Estimates, from a fitted model

For each compound: ML-estimated average atomic volume [Å³/atom]; ML-estimated highest optical phonon frequency [cm⁻¹]
OsTe is 19.62, 217
K4Mn2Si3O10 is 14.87, 995
Mn3P2S6 is 20.4, 547
K2RbFeBr6 is 33.4, 227
RbInH4SO5 is 12.36, 2819
NiO10S4Si6 (#85) is 16.23, 1102
MnPdIn (#189) is 17.33, 196
PrRhGa is 20.2, 214
SrAu2F8 (#12) is 16.12, 615
Ni21B6C2 is 9.37, 826
BaNaYGe2O7 is 15.10, 870
ScInSn2 (#225) is 23.3, 186
F6K0.97Ni1.48V0.52 is 13.29, 646
CeNi5Pd is 13.91, 302
K3Nd3Bi2Te3S6 is 30.4, 266
Ge3Bi2S9 is 24.4, 438